Predictions of a model fitted to DFT for materials that may not exist

According to ML-r²SCAN, monoclinic Al2InN3 (Cc) has a maximum longitudinal piezoelectric voltage coefficient of 28 mV m/N.
According to ML-r²SCAN, orthorhombic HgLi2S2SiTe2 (Fmm2) has a maximum longitudinal piezoelectric voltage coefficient of 98 mV m/N.